Neural-network predictions for possibly hypothetical materials (not first-principles results).

With ML-DFT (r2SCAN), we obtain for BaBe(AsO4)F in Cc a vibrational free energy F_vib at T = 600 K of -41 meV atom⁻¹.
Calculations on AgSn2 in I4/mcm with ML-DFT (r2SCAN) yield a vibrational free energy F_vib at T = 600 K of -272 meV atom⁻¹.